However they are worded, all statements below give machine-learned estimates of the named method's results, not calculations or measurements. Some random noise has been added.

Based on ML-r2SCAN, the segregation energy per dopant atom for a single Cl interstitial at the buried interface of TiCu2Al-covered Si(110) (remark: an idealized interface) is estimated at -2.1 eV.
In the ML-HSE06 description of the 1NN complex of the Cr_Ca substitutional defect with a single Li atom replacing Ca in fluorite CaF2, the neutral-pair binding energy is 7.1 eV.
When the Be(0001)-on-Mo-ended rhombohedral MoB2-type MoB2(0001) interface carrying 11.2 atoms/nm² of N (remark: this method has passed no lab check, and failed one on pairs that react) is treated with ML-r2SCAN+rVV10, the relaxed work of separation (cost per unit area of detaching the film, with the impurity on the more favourable face) is about 3.49 J/m2.
Using ML-r2SCAN+rVV10, we find that the work of separation (relaxed separated slabs minus the joined interface, per unit area, with the impurity on its preferred side) for an interface holding O at a dose of 3.2e14 cm^-2 between Cu(111) and TiN(110) (rock salt structure) (remark: this method has passed no lab check, and failed one on pairs that react) is about 1.40 J/m².
For an interstitial W atom and substitutional vanadium on the Ge site in adjacent positions in the SiGe, ordered as zinc blende (the real alloy is random) lattice, the ML-HSE06 neutral binding energy (referenced to the two isolated neutral defects, positive if pairing is favoured) is 1.5 eV.
Density functional theory with ML-r2SCAN+rVV10 puts the interfacial work of separation for the Ru(0001)/rutile-type TiO2(110) stack with C at 13.1 atoms per nm² between the layers (remark: this method failed a lab check: a work of adhesion's change between two substrates) at about 1.5 J/m².
In ML-r2SCAN, the best-site segregation energy associated with N occupying one Si site at an interface site in the TiB2/Si(111) stack (remark: an idealized interface) is about -2.6 eV.
The entry for a cluster of four S substituted next to a vacancy in germanium after capturing an extra O atom between lattice sites (remark: all defects neutral) records the ML-HSE06 interstitial trapping energy as 1.1 eV.
Within the ML-HSE06 approximation, the complex binding energy (sum of the two neutral formation energies minus that of the neutral pair) for O on the Ge sublattice as a nearest neighbour of a single Na interstitial in SiGe, ordered as zinc blende (the real alloy is random) takes the value 1.5 eV.
[ML-r2SCAN] The separation energy per unit area (after relaxation, impurity kept on the side that minimizes the energy) for an interface holding 3.9e14 H atoms per square centimetre between Sn(100) and WSi2(001) (molybdenum disilicide structure) (remark: not checked against measurements) is 1.27 J/m².
The ML-HSE06 result for the pair binding energy (neutral charge states, negative if unbound) of the nearest-neighbour pair of interstitial N and the Cr interstitial in wurtzite GaN is about 3.6 eV.
For the energy of segregation (dopant at the optimal interface site minus dopant in the semiconductor) of a single Na interstitial sitting between the amorphous Ti0.8B0.2O1.63N0.18 film and the SiGe(001) surface (remark: an idealized interface; a learned potential made the glass), ML-r2SCAN yields -3.5 eV.
When an interface holding 1.3e15 atoms/cm² of H between Sb(0001) and TaN-ended TaN(11-21) (ε-TaN structure) (remark: not checked against measurements) is treated with ML-r2SCAN, the relaxed work of separation (cost per unit area of detaching the film, with the impurity on the more favourable face) is about 0.3 J/m².
Turning to the complex formed when interstitial Al joins the dopant-decorated vacancy Te2V in silicon, the ML-HSE06 capture energy (drop in energy on adding one neutral interstitial to the neutral cluster) amounts to 3.6 eV.
